Estimates, from a fitted model

# ML-estimated volume modulus [GPa]; ML-estimated volume per atom [Å³]; ML-estimated enthalpy of formation [eV/atom]; ML-estimated room-temperature thermal conductivity [W/m·K]
Cs$_{4}$ZrTe$_{2}$Se$_{2}$ 13.3 45 -1.4 0.52
orthorhombic intermetallic Pd$_{5}$In (Cmmm, orthorhombic) 166 15.4 -0.32 55
HfP12Os4 202 15.0 -0.61 6.4
Ba$_{3}$MoNbSe$_{3.4}$O$_{5.1}$ 47.8 21 -2.4 1.10
cubic HgSe$_{0.96}$O$_{0.04}$ (Fm$\bar{3}$m, cubic) 60 25 -0.21 0.60
intermetallic Gd$_{0.75}$W$_{0.25}$ 54 28 0.03 6.8
HVO$_{3}$ 33.6 11.0 -1.9 2.80
ZnGeS3 35.0 21 -0.68 2.48